Approximate values from a learned model for materials that may not exist (not calculations).

solid solution of antimony in copper at a temperature of 900 K by ML-r2SCAN → grain boundary segregation free energy -0.70 eV
Bi in Pd at 550 K by ML-r2SCAN → grain boundary segregation free energy -0.42 eV
Si solute in hcp Co at 800 K by ML-r2SCAN → grain boundary segregation free energy -0.25 eV
F in Cu at 700 K by ML-r2SCAN → grain boundary segregation free energy -0.92 eV
solid solution of magnesium in tantalum at a temperature of 600 K by ML-r2SCAN → grain boundary segregation free energy -0.64 eV
solid solution of scandium in platinum at a temperature of 850 K by ML-r2SCAN → grain boundary segregation free energy -0.11 eV
I in Cu at 400 K by ML-r2SCAN → grain boundary segregation free energy -1.32 eV
Tc in Mo at 900 K by ML-r2SCAN → grain boundary segregation free energy -0.34 eV
Bi in Ti at 500 K by ML-r2SCAN → grain boundary segregation free energy -0.39 eV
solid solution of osmium in gold at a temperature of 600 K by ML-r2SCAN → grain boundary segregation free energy -0.10 eV
solid solution of cobalt in rhodium at a temperature of 650 K by ML-r2SCAN → grain boundary segregation free energy -0.18 eV
solid solution of selenium in ruthenium at a temperature of 450 K by ML-r2SCAN → grain boundary segregation free energy -1.26 eV
solid solution of carbon in palladium at a temperature of 450 K by ML-r2SCAN → grain boundary segregation free energy -0.29 eV
solid solution of gold in tantalum at a temperature of 600 K by ML-r2SCAN → grain boundary segregation free energy -0.55 eV
Te in Cu at 650 K by ML-r2SCAN → grain boundary segregation free energy -0.94 eV
solid solution of selenium in aluminum at a temperature of 650 K by ML-r2SCAN → grain boundary segregation free energy -0.89 eV